Output of a DFT surrogate for real and hypothetical materials

[ML-r2SCAN+rVV10 with HSE06 band edges] cubic CsHgF3(100)/tetragonal FeF2(001): valence offset (film less substrate) = -1.07 eV
[ML-r2SCAN+rVV10 with HSE06 band edges] InSe(0001) [P63/mmc]/InSe(0001) [P-6m2]: valence offset (film less substrate) = 0.00 eV
[ML-r2SCAN+rVV10 with HSE06 band edges] tetragonal Si3Ge(210) [diamond structure (310)]/h-YInO3(10-10): valence offset (film less substrate) = 3.05 eV
[ML-r2SCAN+rVV10 with HSE06 band edges] orthorhombic BiVO4(001)/post-perovskite CaPtO3(010): valence offset (film less substrate) = -1.27 eV